# Output of a DFT surrogate for materials that may not exist (not first-principles results)

cubic GeHf3O8 (space group P-43m, cubic) / ML-HSE06 / estimated energy band gap 6.2 eV
monoclinic Cl4MgO2U (space group C2/m, monoclinic) / ML-HSE06 / estimated energy band gap 3.5 eV
monoclinic NaO5ScSrTi (space group C2, monoclinic) / ML-HSE06 / estimated energy band gap 4.3 eV
monoclinic AgCuSiTe4Zn (space group Pc, monoclinic) / ML-HSE06+D3 / estimated energy band gap 1.5 eV
CsRbSe2 (space group Pmc21) / ML-HSE06 / estimated energy band gap 2.2 eV
Na3YSi2O7 (space group P63) / ML-HSE06 / estimated energy band gap 5.8 eV
hexagonal Ga5Mo5Ni6P20Pd4 (space group P-6m2, hexagonal) / ML-HSE06 / estimated energy band gap 0.0 eV
monoclinic Ge2MnRe (space group P21, monoclinic) / ML-HSE06 / estimated energy band gap 0.0 eV
Ag2MgSiSe4 (space group I-42m) / ML-DD-r2SCANH with spin-orbit coupling / estimated energy band gap 2.1 eV
monoclinic Ce2MgN2Se2 (space group C2/m, monoclinic) / ML-HSE06 / estimated energy band gap 1.9 eV
triclinic BiO6TiV (space group P1, triclinic) / ML-HSE06 / estimated energy band gap 3.4 eV
K2PdRh2Se6 (space group C2/m) / ML-HSE06 / estimated energy band gap 1.2 eV